These calculated values have been blurred a little, so none is exact

| Compound | Space group | System | Functional | Remark | Result |
|---|---|---|---|---|---|
| wurtzite ZnO | - | Ag on the Zn site (AgZn) | approximate HSE06 | - | transition level above valence band (+1/0) -0.45 eV |
| α-GaN | - | complex formed by C on the Ga site and C on the Ga site (CGa–CGa) | approximate HSE06 | - | transition level above valence band (+3/+2) 0.1 eV |
| beta-Ga₂O₃ | - | complex formed by Li on the Ga site and Cl on the O site (LiGa–ClO) | approximate HSE06 | - | transition level above valence band (+1/0) 1.15 eV |
| alpha-Al₂O₃ | #167 | complex formed by Ge on the Al site and Ge on the Al site (GeAl–GeAl) | approximate HSE06 | - | transition level above valence band (0/-2) 6.59 eV |
| m-HfO₂ | - | complex formed by Ti on the Hf site and In on the Hf site (TiHf–InHf) | approximate HSE06 | - | transition level above valence band (0/-1) 0.59 eV |
| cubic Y₂O₃ | - | complex formed by an O self-interstitial and Hf on the Y site (Oᵢ–Hf_{Y}) | approximate HSE06 | - | transition level above valence band (-1/-2) 5.83 eV |
| β-Si3N4 | P63/m | C on N's site next to Ge on Si's site | approximate HSE06 | some electrons of C_N–Ge_Si(-3) may be the host's own | transition level above valence band (-1/-3) 5.36 eV |
| zinc-blende InP | #216 | complex formed by O on the P site and N on the P site (OP–NP) | approximate HSE06 | - | transition level above valence band (+1/0) 1.1 eV |
| rutile (TiO₂) | - | complex formed by Mg on the Ti site and Mg on the Ti site (MgTi–MgTi) | approximate HSE06 | sensitive to the host's soft mode; the host may rearrange around Mg_Ti–Mg_Ti(0); Mg_Ti–Mg_Ti(-4) may not be converged | transition level above valence band (0/-4) 0.56 eV |
| hexagonal La₂O₃ | #164 | complex formed by an O-site vacancy and a La-site vacancy (VO–VLa) | approximate HSE06 | - | transition level above valence band (-2/-3) 5.23 eV |
| HfZrO4 | Pc | Mg on Hf's site next to Y on Hf's site, an ordered alloy | approximate HSE06 | Mg_Hf–Y_Hf(-3) can rearrange into a lower defect; Mg_Hf–Y_Hf can rearrange into a lower defect | transition level above valence band (-1/-3) 1.94 eV |
| zinc-blende CdTe | #216 | complex formed by Na on the Cd site and Ag on the Cd site (NaCd–AgCd) | approximate HSE06 | - | transition level above valence band (0/-2) 0.47 eV |
| cubic ZnSe | - | Se-site vacancy (VSe) | approximate HSE06 | - | transition level above valence band (+2/0) 1.55 eV |
| zircon-type HfSiO₄ | - | complex formed by an interstitial H atom and a Si-site vacancy (Hᵢ–V_{Si}) | approximate HSE06 | the host may rearrange around v_Si–H_i(+1); the host may rearrange around v_Si–H_i(0) | transition level above valence band (+1/0) 2.5 eV |
| 4H-SiC | #186 | complex formed by B on the Si site and B on the C site (BSi–BC) | approximate HSE06 | at or just beyond a band edge in HSE06 | transition level above valence band (+1/0) -0.64 eV |
| C | Fd-3m | S on C's site next to Si on C's site | approximate HSE06 | - | transition level above valence band (+1/0) 2.95 eV |
| monoclinic ZrO₂ | #14 | Ca on the Zr site (CaZr) | approximate HSE06 | the host may rearrange around Ca_Zr(0) | transition level above valence band (0/-2) 1.15 eV |
| zinc-blende GaAs | - | complex formed by an As-site vacancy and Sn on the Ga site (VAs–SnGa) | approximate HSE06 | Sn_Ga–v_As can rearrange into a lower defect | transition level above valence band (+2/0) 0.41 eV |
| quartz (SiO₂) | #154 | complex formed by an interstitial Li atom and N on the O site (Liᵢ–N_{O}) | approximate HSE06 | the host may rearrange around N_O–Li_i(-2); some electrons of N_O–Li_i(-2) may be the host's own | transition level above valence band (0/-2) 7.65 eV |
| wurtzite AlN | #186 | complex formed by an Al-site vacancy and Mg on the Al site (VAl–MgAl) | approximate HSE06 | Mg_Al–v_Al(-4) may not be converged; Mg_Al–v_Al can rearrange into a lower defect | transition level above valence band (-3/-4) 3.4 eV |
| rock-salt MgO | - | Na on the Mg site (NaMg) | approximate HSE06 | - | transition level above valence band (0/-1) 0 eV |